Predictions of a model fitted to DFT for known or invented materials (not simulated directly).

Calculations on the W_Sb defect in copper antimony disulfide (space group Pnma, no. 62) (Δμ at the growth limit of lowest defect ΔHf) with ML-r2SCAN+rVV10 with HSE06 band edges (remark: further charges may be stable) yield a defect formation energy E^f for a mid-gap Fermi level of 2.78 eV.
Calculations on the single-layer ZrS2/PdTe2 interface with ML-r2SCAN+rVV10 with HSE06 band edges (remark: this method failed a lab check) yield an n-type Schottky barrier height of 0.30 eV.
With ML-DD-RSH-CAM, we obtain for O vacancy in LaYCrO6 (space group C2) (remark: further charges may be stable) a (-/0) charge transition level above the VBM of 3.60 eV.
Calculations on B4P3S4 (space group P-3, no. 147) with ML-G0W0 with spin-orbit coupling yield an estimated energy gap of 2.71 eV.
Calculations on La4AlS3 (space group Pm-3m, no. 221) with ML-DFT-r2SCAN yield a r2SCAN plasma frequency of 3.03 eV.
With ML-r2SCAN+U, we obtain for VCoP4O14 (space group P2_1/c, no. 14) an average electron effective mass of 8.1 m_e.
Calculations on SnNbSe4 (space group P312, no. 149) with ML-r2SCAN+rVV10 yield an estimated energy gap of 0.00 eV.
Calculations on a Fm-3m Pd(111) contact on Fm-3m K2Se(111) with ML-r2SCAN+rVV10 with HSE06 band edges (remark: this method failed a lab check) yield an n-type Schottky barrier height of 0.64 eV.